Please note that all values here are machine-learned estimates of the indicated method's results, not actual calculations or measurements. Some random noise has been added.

With exchange and correlation described by ML-HSE06, the total complex binding energy (summed formation energies of the neutral constituents minus that of the neutral cluster) for a vacancy with one P and two As on neighbouring lattice sites in germanium is about 4.4 eV.
Method: ML-HSE06; property: neutral-pair binding energy; structure: the nearest-neighbour configuration of S occupying one O site and interstitial Li in Y2O3; value: about 0.14 eV.
The binding energy (drop in energy from two distant neutral defects to one neutral pair) obtained with ML-HSE06 for the Mn_i defect next to one Be atom in place of a host Zn atom in wurtzite ZnO is 1.31 eV.
The minimum segregation energy (interface minus semiconductor interior, at the most favourable site) for the Pt (fcc)/Ge(110) interface with C substituting for Ge (remark: an idealized interface), according to ML-r2SCAN, is -1.1 eV.
The vacancy-dopant cluster binding energy (amount by which the neutral cluster lies below all its isolated neutral parts) for the vacancy-dopant cluster As2BV in germanium, according to ML-HSE06, is 3.3 eV.
ML-HSE06 predicts the pairwise binding energy for the 1NN complex of a single As atom replacing Si with O on the Si sublattice in SiGe (remark: all defects neutral) to be 0.5 eV.
Going by ML-r2SCAN, the work of separation for an interface holding 6.6e14 atoms/cm² of O between TiN(001) and TiO2-ended cubic perovskite-type SrTiO3(001) (remark: not checked against measurements) should be 0.7 J/m2.
Our ML-HSE06 estimate of the defect-pair binding energy (all species neutral, positive for attraction) for substitutional Nb on the Ge site next to the P_Ge substitutional defect in Ge is about 1.1 eV.
Question: For N on the Ge sublattice where Ir2Si meets Ge(001) (remark: an idealized interface), what is the interface segregation energy (lowest-energy interface site minus semiconductor bulk site) in ML-r2SCAN? Answer: -0.7 eV.
For reference, the ML-r2SCAN interface segregation energy for La on SiGe(110) with the Zn interstitial at the interface (remark: an idealized interface) is -2.1 eV.
We report the ML-r2SCAN best-site segregation energy (interface minus semiconductor interior) for an extra Co atom between lattice sites at the SiGe(110) face beneath a layer of Hf4CuSi4 (remark: an idealized interface) as -2.7 eV.
In the ML-HSE06 description of the first-neighbour pair formed by Pd occupying one B site and a single B interstitial in cubic BN, the binding energy (energy released when two neutral defects form a neutral pair) is 1.9 eV.
Property: neutral binding energy (referenced to the two isolated neutral defects, positive if pairing is favoured); system: the 1NN complex of the B interstitial with Ru occupying one Ti site in rutile TiO2; ML-HSE06 value: 3.06 eV.
We consider Zr on the Si sublattice with a single N interstitial as its nearest neighbour in SiGe (F-43m) (remark: all defects neutral), for which the ML-HSE06 binding energy is 1.85 eV.
System: an overlayer of W(110) on Nb2C(0001) (anti-CdI2 structure) with 1/3 ML of F at the buried interface (remark: this method has passed no lab check, and failed one on pairs that react); functional: ML-r2SCAN+rVV10; work of separation: 2.63 J/m2.
Estimated neutral-state binding energy for the C interstitial and Ba at a site normally held by Al in adjacent positions in the rhombohedral LaAlO3 lattice (ML-HSE06): 1.9 eV.
The ML-r2SCAN value of the interfacial segregation energy for N at an interstitial site at the buried interface of CuAl2-covered Ge(110) (remark: an idealized interface) is -4.0 eV.
